Neural-network predictions for materials that may not exist (not first-principles results).

* Pm-3m HoRh(100) on Cmcm Ta3N5(023): ML-r2SCAN+rVV10 closest atomic contact across the interface 2.1 Å
* MgSiAs₂(110) (I-42d) with a NiSb₂(010) (Pnnm) overlayer: ML-r2SCAN+rVV10 closest atomic contact across the interface 2.4 Å
* BeO(11-20) (P6₃mc) with a Hf(0001) (P6₃/mmc) overlayer: ML-r2SCAN+rVV10 closest atomic contact across the interface 2.2 Å
* Ba₃As₂O₈(0001) (R-3m) with a BaMgF₄(010) (Cmc2₁) overlayer: ML-r2SCAN+rVV10 closest atomic contact across the interface 2.6 Å